At the ML-r2SCAN+rVV10 level, monolayer SnS2 on ZrN(100) shows an unrelaxed interfacial cleavage energy of 2.96 J/m2.

According to ML-r2SCAN+D4, Y2O2Te (yttrium oxytelluride) [P-3m1, no. 164] has a bulk modulus K of 107 GPa.

According to ML-r²SCAN, indium arsenide (110) covered by CaGe has an energy per unit interface area of -0.37 J/m2.

According to ML-r²SCAN, the (112) surface of CaIr2Be2 [I4/mmm] has an E_vac − EF of 4.16 eV.

According to ML-r²SCAN, O7 Pt3 Zn1 [Pnma, no. 62] has a bulk modulus K of 96 GPa.

According to ML-HSE06 + spin-orbit coupling, the interface of GaSb0.5As0.5 with ZnSe0.8125S0.1875, coherently strained to (001)-oriented GaSb (remark: this method failed a lab check) has a CBO (ZnS0.1875Se0.8125 − GaAs0.5Sb0.5) of 0.16 eV.

According to ML-r2SCAN+D3, amorphous Ge11Ga11Se78 (remark: a learned potential made the glass) has a formation energy of -0.17 eV per atom.

At the ML-r²SCAN level, As2 Rh2 Sc1 [P4/nmm, no. 129] shows a predicted energy gap of 0.00 eV.

According to ML-r2SCAN on a learned potential's paths, Mg interstitial migration in ordered Mg0.125Zn0.875O [P3m1, no. 156] (ion charge: 2, path: the easiest) has a migration energy barrier of 1.06 eV.

According to ML-r2SCAN+rVV10, Ge3 Rb3 S14 Tm3 V2 [P1, no. 1] (remark: without LO-TO splitting) has a highest Γ-point phonon frequency of 430 1/cm.

At the ML-r²SCAN level, a neutral O vacancy in CaHf4(PO4)6 [R-3] (O-rich) shows an energy of formation of 4.94 eV.

According to ML-r2SCAN+rVV10, the V_{Si}^{0} defect in P4 Ra4 Si1 [P-43n, no. 218] (Si-rich) has an energy of formation of 2.92 eV.

At the ML-r2SCAN+rVV10 level, P4/mmm MnGa(001) on Pm-3m TbZn(100) (remark: this method failed a lab check) shows a work of separation per unit area of 3.27 J/m2.

According to ML-r2SCAN with HSE06 band edges, TiTe on 4H-SiC(0001) (remark: this method failed a lab check) has a Schottky barrier height for electrons of 0.79 eV.

At the ML-r2SCAN with HSE06 band edges level, the V_{F} defect in F10 Sr1 Zr2 [C2/c, no. 15] (remark: further charges may be stable) shows a (0/+) defect level above the top of the valence band of 7.13 eV.

At the ML-HSE level, amorphous Si69Mg31 oxynitride with 18% N (remark: a learned potential made the glass) shows a predicted bandgap energy with band tails included of 4.59 eV.